Estimated by a model fitted to DFT

formula & theory & separation work [J/m²] \\
\hline
AuSn₄(001) (Ccce)/FePt(001) (P4/mmm) stack & ML-estimated r²SCAN+rVV10 & 2.95 \\